* non-crystalline Si$_{0.37}$Al$_{0.33}$Y$_{0.3}$O$_{1.225}$N$_{0.306}$: an ML model of a learned potential density 3.60 g/cm³
* P63/mmc K3Bi(10-11) on F-43m SiGe(110): ML-r2SCAN+rVV10 (remark: this method failed a lab check) interfacial work of separation 0.94 J m⁻²